| compound | space group | theory | reflectivity at 450 nm [%] |
|---|---|---|---|
| NiPtO4 | Cmmm | ML-r2SCAN+U | 27 |
| Zr₂V₃Si₄ | No. 14 | ML-DFT-r2SCAN | 45 |
| La₁₄Sb₅Te₃As₃S₂ | No. 186 | ML-r2SCAN+rVV10 | 33 |
| Li₂ErMgAgAs₄ | No. 129 | ML-r2SCAN+rVV10 | 32 |
| ZrNb₃Mn₂ | No. 65 | ML-DFT-r2SCAN | 57 |
| Ca₄In₅Ga₂ | No. 10 | ML-DFT-r2SCAN | 58 |
| PdAg₆Ta₅ | No. 71 | ML-DFT-r2SCAN | 53 |
| Sc₃TaMn₈ | No. 87 | ML-DFT-r2SCAN | 49 |
| Pa₆Mn₃In₃Ni₆C₇ | No. 187 | ML-DFT-r2SCAN | 48 |
| Lu9I2 | P21/m | ML-r2SCAN+rVV10 | 48 |
| Zr₃Ru₃GaGe₂ | No. 189 | ML-DFT-r2SCAN | 52 |
| Ca₂Y₂Cu₁₁Pt | No. 149 | ML-DFT-r2SCAN | 51 |
| Au₃Ca₂ | No. 164 | ML-DFT-r2SCAN | 54 |
| BaCaF₂ | No. 166 | ML-DFT-r2SCAN | 26 |
| Zr₆Pt₅Ga | No. 142 | ML-DFT-r2SCAN | 43 |
| NbMgPd | No. 12 | ML-DFT-r2SCAN | 56 |